These calculated values have been blurred a little, so none is exact.

For the pairing energy (isolated defects minus complex) for neutral pair from neutral constituents for the complex formed by a Sn atom occupying a Ga lattice site and H in an interstitial position in beta-gallium oxide (C2/m, No. 12), the approximate HSE06 value is -0.15 eV.
Checked the approximate r2SCAN+rVV10 work of separation per unit area for PbSe (100) on B4C (010) and got about 2.23 J m-2.
Q: What is the approximate r²SCAN E_seg per defect for a Σ17(530) grain boundary in Mo with O in hole 3? A: about -2.33 eV.
For P-3m1 La2O2S(0001) on P-3m1 MgBe2N2(0001), approximate r2SCAN+rVV10 with HSE06 band edges gives the barrier height for electrons going from the substrate to the film as -3.36 eV.
Method: approximate HSE06 with spin–orbit coupling; property: change in n-type Schottky barrier height; structure: the In_Si defect coordinated to 1 Ti and 4 Si at site 1 in plane 1 of Si/a-Ti0.50Si0.50 junction sample 23; value: -0.1 eV.
Going by approximate r2SCAN+rVV10, the interface separation energy for Rh (111)/TiO2 (110) (rutile structure) (remark: this method failed a lab check: a work of adhesion's change between two substrates) should be 1.1 J m-2.
Within approximate r²SCAN, the two-dimensional migration barrier ΔEm in the (2 0 -1) plane (upper limit) for diffusion of interstitial N in gallium oxide (Ga2O3) (C2/m, No. 12, β-phase, charge state +1, unpaired electrons: 2) (remark: If the spin changes on the way, to 0 unpaired electrons, the barrier in r2SCAN could be as low as 1.16 eV, or lower if opposite spins part; If the spin changes on the way, to 0 unpaired electrons, the barrier in HSE06 could be as low as 1.17 eV, or lower if opposite spins part; In r2SCAN, in the smaller cell, this record's own spin lies at only 1.11 eV at the highest saddle of the path with 0 unpaired electrons) comes to about 2.7 eV.
With the approximate r2SCAN+rVV10 with HSE06 band edges functional, the barrier height ΦBp for Pd2Si (0001) deposited on K2Te (111) (remark: this method failed a lab check: a barrier's change between two metals on one substrate) works out to about 1.3 eV.
The barrier height for holes going from the film to the substrate obtained with approximate r2SCAN+rVV10 with HSE06 band edges for a Ca4P2O (001)/cubic CdSe (110) stack is about 0.83 eV.
Result for N in place of P at the interface of In0.5Al0.5P on In0.5Ga0.5P(001) (1.55×10¹⁴ per cm²), approximate HSE06 level, shift of the VBO and CBO (In0.5Al0.5P − In0.5Ga0.5P): 0.00 eV.
